Estimated by a model fitted to DFT

Within ML-r²SCAN+rVV10, Pm-3m FeNi$_{3}$(111)/P4$_{2}$/ncm AuBr(001) (remark: this method failed a lab check: work of separation) is found to have a work of separation of 0.63 J/m².
Within ML-r²SCAN+rVV10, Pm-3m FeCo(110)/P6$_{3}$/mmc WS$_{2}$(0001) (remark: this method failed a lab check: work of separation) is found to have a work of separation of 1.13 J/m².
Within ML-r²SCAN+rVV10, I4/mmm WSi$_{2}$(110)/P-3m1 Ho$_{2}$O$_{2}$Se(0001) (remark: this method failed a lab check: work of separation) is found to have a work of separation of 1.37 J/m².
P6/mmm ZrB$_{2}$(10-11)/P-31m Ta$_{2}$N(0001) was studied in ML-r²SCAN+rVV10, where its work of separation equals 4.78 J/m².
R-3m B(10-11)/Pnma TlAgTe(001) was studied in ML-r²SCAN+rVV10, where its work of separation equals 1.73 J/m².
Pm-3m NbO(100) on Fm-3m Cu(110) was studied in ML-r²SCAN+rVV10, where its work of separation equals 3.1 J/m².
I-43d Cu$_{15}$Si$_{4}$(100)/Fm-3m Pt(100) was studied in ML-r²SCAN+rVV10, where its work of separation equals 4.71 J/m².
Fm-3m YSe(100)/Fd-3m Ti$_{2}$C(100) was studied in ML-r²SCAN+rVV10, where its work of separation equals 1.59 J/m².
Pbcm CaNb$_{2}$O$_{4}$(010)/P-3m1 MgBe$_{2}$N$_{2}$(0001) was studied in ML-r²SCAN+rVV10, where its work of separation equals 0.58 J/m².
Within ML-r²SCAN+rVV10, Pm-3m K$_{3}$AuO(110)/Fd-3m C(110) is found to have a work of separation of 0.86 J/m².
Within ML-r²SCAN+rVV10, P21/m ZrS3(001) on Pnnm In4Te3(010) is found to have a work of separation of 0.21 J/m².
Within ML-r²SCAN+rVV10, P6$_{3}$/mmc Nd(0001)/Fm-3m Li$_{2}$Te(111) (remark: this method failed a lab check: work of separation) is found to have a work of separation of 0.73 J/m².
I4/m Ba2CaWO6(101) on Fd-3m MgAl2O4(111) was studied in ML-r²SCAN+rVV10, where its work of separation equals 3.54 J/m².
Pm-3m Ni$_{3}$Si(100)/P-3m1 Pd$_{3}$P$_{2}$S$_{8}$(0001) was studied in ML-r²SCAN+rVV10 (remark: this method failed a lab check: work of separation), where its work of separation equals 1.65 J/m².
Pm-3n Mo$_{3}$Si(111)/Pm-3n Mo$_{3}$Ge(111) was studied in ML-r²SCAN+rVV10, where its work of separation equals 5.54 J/m².
I4/m Ti$_{4}$O$_{5}$(100)/P-3m1 CaMg$_{2}$As$_{2}$(10-11) was studied in ML-r²SCAN+rVV10 (remark: this method failed a lab check: work of separation), where its work of separation equals 1.12 J/m².
R-3m KNdS2(10-14) on Pnma MoO3(100) was studied in ML-r²SCAN+rVV10, where its work of separation equals 0.61 J/m².
Within ML-r²SCAN+rVV10, Cu3Au(111) on TiO2-ended SrTiO3(001) (cubic perovskite structure) (remark: this method failed a lab check: a work of adhesion's change between two substrates) is found to have a work of separation of 1.11 J/m².
Within ML-r²SCAN+rVV10, P6$_{3}$/mmc Ti$_{2}$GaC(0001)/P6/mmm YSi$_{2}$(11-20) is found to have a work of separation of 3.25 J/m².
I4/mcm Ni2B(211) on Fm-3m BaS(100) was studied in ML-r²SCAN+rVV10 (remark: this method failed a lab check: work of separation), where its work of separation equals 1.06 J/m².
Within ML-r²SCAN+rVV10, P6$_{3}$/mmc Mg(0001)/R3m BaTiO$_{3}$(11-20) (remark: this method failed a lab check: work of separation) is found to have a work of separation of 1.06 J/m².
P2$_{1}$/c As$_{2}$Se$_{3}$(010)/Fmmm Rb$_{2}$P$_{3}$(111) was studied in ML-r²SCAN+rVV10, where its work of separation equals 0.46 J/m².
Fm-3m Au(111)/P6/mmm YSi$_{2}$(10-11) was studied in ML-r²SCAN+rVV10, where its work of separation equals 2.08 J/m².
F-43m InSb(100)/Fm-3m AgBr(100) was studied in ML-r²SCAN+rVV10, where its work of separation equals 0.6 J/m².